Machine-learning estimates.

ML-r²SCAN with HSE06 band edges gives an Ag3Sn/Si (111) Schottky junction (remark: this method failed a lab check) an electron barrier of 0.7 eV.

ML-r2SCAN gives melt-quenched amorphous Ti36Zr35Ni10Si19 (at.%) (remark: a learned potential made the glass; the modulus is about 15% above a fully relaxed glass's) a Young's modulus of 111 GPa.

ML-r²SCAN+rVV10 gives a NiAl (110) coating on V-ended cubic perovskite-type SrVO3 (001) (remark: this method failed a lab check) a work of separation of 1.6 J/m².

ML-HSE06+D3 predicts that SrGeSb2 (space group #122) has a predicted band gap of 0.1 eV.

ML-r²SCAN+U gives RuCoAsS6 (space group #163) a shear modulus of 52 GPa.

ML-r2SCAN predicts that Au2PtO5 (113) (space group #12) has a surface energy of 0.6 J/m².

ML-r²SCAN+rVV10 predicts that La3PtTe2 (space group I4/mmm) has an energy of formation of -1.6 eV per atom.

ML-r2SCAN gives glassy Ga24Te42S34 (at.%) (remark: a learned potential made the glass) a static dielectric constant of 20.

ML-r²SCAN+rVV10 gives a stack of two TlGeSe3 monolayers (remark: this method failed a lab check) a work of separation of 0.29 J/m².

ML-r²SCAN+rVV10 predicts that I41/amd GdVO4(110) on F-43m ZnSe(110), fit 2 (remark: this method failed a lab check) has a work of separation of 0.5 J/m².

ML-r2SCAN gives MoCoAs (space group Pnma) a bulk modulus of 231 GPa.

ML-r²SCAN+rVV10 predicts that a Ca (001) coating on scheelite-type SrMoO4 (001) (remark: this method failed a lab check) has a work of separation of 1.3 J/m².

ML-r²SCAN+rVV10 predicts that amorphous Zr41Bi34Si25 oxide (remark: a learned potential made the glass) has a formation energy of -2.8 eV/atom.

ML-r2SCAN gives a V_Ba⁰ center in Ba2PoO5 (space group #15) (barium-rich environment) a defect formation energy of 9.2 eV.

ML-r²SCAN+rVV10 predicts that glassy Sr78Se22 (at.%) (remark: a learned potential made the glass) has a density of 3.5 g/cm³.

ML-r2SCAN predicts that CrTa15ThBa7O48 (space group #143) has a predicted band gap of 2.8 eV.